ML estimates for materials that may not exist:

| Formula | Symmetry | Case | Functional | Remark | Result |
|---|---|---|---|---|---|
| glassy ZrO2-Y2O3-SiO2-HfO2 (molar ratio 63.3:13:12.4:11.3) | - | - | ML-r2SCAN | a learned potential made the glass | static dielectric constant 19.9 |
| hexagonal MoC (10-10) on SnSe (010) (Cmcm) | - | - | ML-r²SCAN+rVV10 | this method failed a lab check | work of separation 0.95 J/m² |
| (10-14)-oriented Mg2 N1 Sb1 surface | R-3m | - | ML-r²SCAN+rVV10 | - | work function 3.88 eV |
| glassy Y2O3-ZrO2-HfO2 (molar ratio 35.1:37.8:27) | - | - | ML-r²SCAN+rVV10 | a learned potential made the glass | density 6.14 g/cm³ |
| B1 O5 Sb1 Zn1 | C2/c | temperature: 300 | ML-r2SCAN | - | mean lattice thermal conductivity with one isotope of each element at 300 K by the Boltzmann equation in r2SCAN 6.3 W/(m K) |
| glassy TiO2-Y2O3-SiO2-SrO (molar ratio 41.2:17.6:29.4:11.8) | - | - | ML-r2SCAN | a learned potential made the glass | estimated gap with tail states 3.40 eV |
| Ti3Ga on an InGaAs2 (001) substrate | - | - | ML-r2SCAN | - | interface energy 0.01 J/m² |
| Zr | P6_3/mmc | dilute Ru solute | ML-r2SCAN | - | heat of solution from its element 0.43 eV |
| TiN (001)/MgGa2O4 (001) interface | - | - | ML-r²SCAN+rVV10 with HSE06 band edges | - | electron barrier 0.45 eV |
| Cs1 H1 Sn1 | P2_1/m | - | ML-HSE06 | - | estimated band gap 0.93 eV |
| glassy SiO2-B2O3-CaO (molar ratio 89.6:4.2:6.2) | - | - | ML-r²SCAN with HSE06's shift | a learned potential made the glass; this method failed a lab check | estimated Tauc gap 7.50 eV |
| glassy SiO2-B2O3-P2O5-Na2O (molar ratio 77.3:13.5:5.5:3.7) | - | - | ML-r2SCAN | a learned potential made the glass | static dielectric constant 4.10 |
| (0001)-oriented Ni1 Ti1 W1 surface | P6_3/mmc | - | ML-r2SCAN | - | surface energy 2.61 J/m² |
| (100)-oriented Ba2 Ca1 Ga2 P4 surface | C2/m | from the bulk band edges | ML-HSE06 | - | ionization potential 4.20 eV |
| Cr4 Fe6 Ni5 O20 | P2/m | - | ML-HSE06 | - | estimated band gap 2.73 eV |
| Cu1 Ir1 Zr4 | Cmmm | - | ML-r2SCAN | - | shear modulus 57 GPa |
| cubic Nb3Au (111) contact to cubic GaAs (110) | - | - | ML-r²SCAN+rVV10 with HSE06 band edges | this method failed a lab check | electron barrier 0.74 eV |
| melt-quenched amorphous Zr64B28Co8 | - | - | ML-r2SCAN | a learned potential made the glass; the modulus is about 15% above a fully relaxed glass's | Young's modulus 107 GPa |
| Ni1 S49 Ta24 | Cm | - | ML-r2SCAN | - | plasma frequency 1.19 eV |
| Zn (0001)/monolayer WSSe (S side down) junction | - | - | ML-r²SCAN+rVV10 with HSE06 band edges | this method failed a lab check | electron barrier 0.37 eV |
| (102)-oriented Al3 Pd1 surface | I-42m | - | ML-r2SCAN | - | surface energy 1.12 J/m² |
| hexagonal SrIn2P2 (0001) on cubic GaAs (111)B, coincidence cell 2 | - | - | ML-r²SCAN+rVV10 | this method failed a lab check | work of separation 1.73 J/m² |
| Ag2CuAsS4 | Pmn21 | (110) surface | ML-r2SCAN | - | surface energy 0.19 J/m² |
| Al2 As1 Ca8 | Immm | - | ML-r2SCAN | - | plasma frequency 1.98 eV |
| (01-1)-oriented Al1 Cs2 F9 H2 Tl2 surface | P1 | - | ML-r2SCAN | - | ionization potential 6.33 eV |
| Mg3 O20 Ti9 | Cm | neutral Ti vacancy defect, Ti-rich | ML-r2SCAN | - | defect formation energy 2.79 eV |
| Be2BPN4 | P21/c | neutral N vacancy, N-rich | ML-r2SCAN | - | defect formation energy 4.82 eV |
| tetragonal Pt2Si (100) on cubic PbS (110) | - | - | ML-r²SCAN+rVV10 | this method failed a lab check | work of separation 1.23 J/m² |
| Fm-3m Ag(100) on Fd-3m CoAl2O4(100) | - | - | ML-r²SCAN+rVV10 with HSE06 band edges | this method failed a lab check | electron barrier 2.63 eV |
| Cu2 Lu1 O6 P1 | Pccm | - | ML-HSE06 | - | estimated band gap 3.71 eV |
| Ba1 Ge1 O6 Te1 | P-6c2 | Cl at the O position | ML-HSE06 | further charges may be stable | transition level above valence band (+1/0) 3.85 eV |
| Ge2 S3 Se1 Sn2 | Pm | - | ML-HSE06 | - | estimated band gap 1.11 eV |